Estimates, from a fitted model

ML-estimated volume per atom [Å^3]
SrCaP₂H₂S₈: 21.2
HfFe₂Al: 13.87
KHRuS₃: 21.1
CsBaCl₃: 35.9
H₂GeCO₃SeF₃: 13.61
PdCuS₂: 17.64
ErP₂Pt₂: 16.19
NaAlAsBrO₄: 15.18
KLiBi₂F₈: 14.60
Cs₂LiScBr₆: 32.6
Cd₂Ge₂NiO₇: 11.96
Ge3Ru2O9: 11.43
BaSm₂Mo₄O₁₆: 14.91
CsLiCoSi₂H₃F₄: 14.09
Na₈CrCoGeO₈ [#2]: 13.41
Ca₅V₃ClO₁₂: 14.28
KSmSi₂O₆: 14.27
Rb₃SmV₂Se₈: 31.0
Cs₂W₃SO₁₃: 15.89
TcAs₂F₁₈C₆Br₂: 16.13
NaTa₂Zn₂C₄Cl₂O₂₄: 15.27
NaNi₂P₂: 14.11
RbMnO: 20.9
RbNiF₆ [#166]: 14.21